LuHo3O6 (P1) / ML-r²SCAN+U (remark: 4f levels left out) / predicted band gap 4.56 eV
ScTi2Zn5 (P4/mmm), (113) surface / ML-GGA-PBEsol / workfunction 4.02 eV
Na9Ac2B4PO16 (P-3m1, #164) / ML-r²SCAN / m_e* 0.54 m₀
MgWO4 (Im-3, #204) / ML-HSE / predicted band gap 5.57 eV